Estimates from a network trained on simulations

compound & theory & remark & n-type barrier height [eV] \\
\hline
1L-phosphorene/Sc(0001) interface & ML-r2SCAN+rVV10 with HSE06 band edges & this method failed a lab check & 0.79 \\
1L-InSe/VS$_{2}$ interface & ML-r2SCAN+rVV10 with HSE06 band edges & this method failed a lab check & 1.40 \\
monolayer arsenene on Pt(110) & ML-r2SCAN+rVV10 with HSE06 band edges & this method failed a lab check & 0.88 \\
1L-antimonene/Pb(100) interface & ML-r2SCAN+rVV10 with HSE06 band edges & this method failed a lab check & 0.68 \\
1L-ZrSe$_{2}$/1T-TaSe$_{2}$ interface & ML-r2SCAN+rVV10 with HSE06 band edges & this method failed a lab check & 0.26 \\
monolayer BiOI on Cu3Au(111) & ML-r2SCAN+rVV10 with HSE06 band edges & this method failed a lab check & -0.45 \\
1L-SnS/W(110) interface & ML-r2SCAN+rVV10 with HSE06 band edges & this method failed a lab check & 0.90 \\
monolayer ZrS2 on Td-WTe2 & ML-r2SCAN+rVV10 with HSE06 band edges & this method failed a lab check & 0.26 \\
1L-phosphorene/Pt(111) interface & ML-r2SCAN+rVV10 with HSE06 band edges & this method failed a lab check & 0.37 \\
1L-PtS$_{2}$/ZrSiSe interface & ML-r2SCAN+rVV10 with HSE06 band edges & this method failed a lab check & 0.79 \\
monolayer MoTe2 on Au(100) & ML-r2SCAN+rVV10 with HSE06 band edges & this method failed a lab check & 0.65 \\
1L-MoSSe (S side down)/HfSiS interface & ML-r2SCAN+rVV10 with HSE06 band edges & this method failed a lab check & 0.48 \\
1L-SnS$_{2}$/Al(100) interface & ML-r2SCAN+rVV10 with HSE06 band edges & this method failed a lab check & 0.71 \\
1L-MoSi$_{2}$N$_{4}$/Td-WTe$_{2}$ interface & ML-r2SCAN+rVV10 with HSE06 band edges & this method failed a lab check & 0.95 \\
1L-HfSe$_{2}$/Pd(111) interface & ML-r2SCAN+rVV10 with HSE06 band edges & this method failed a lab check & 0.40 \\
1L-SnS/VN(100) interface & ML-r2SCAN+rVV10 with HSE06 band edges & this method failed a lab check & 0.60 \\
1L-antimonene/Mg(10$\bar{1}$0) interface & ML-r2SCAN+rVV10 with HSE06 band edges & this method failed a lab check & 0.65 \\
1L-SnS/RuO$_{2}$(110) interface & ML-r2SCAN+rVV10 with HSE06 band edges & this method failed a lab check & 1.25 \\
1L-WSe$_{2}$/HfSiS interface & ML-r2SCAN+rVV10 with HSE06 band edges & this method failed a lab check & 1.27 \\
1L-ZrS$_{2}$/ZrN(100) interface & ML-r2SCAN+rVV10 with HSE06 band edges & this method failed a lab check & 0.29 \\
monolayer PdSe2 on Pb(111) & ML-r2SCAN+rVV10 with HSE06 band edges & this method failed a lab check & 0.66 \\
1L-ZrNCl/PdBi$_{2}$ interface & ML-r2SCAN+rVV10 with HSE06 band edges & this method failed a lab check & 0.14 \\
1L-WSi$_{2}$N$_{4}$/Pt(110) interface & ML-r2SCAN+rVV10 with HSE06 band edges & this method failed a lab check & 1.07 \\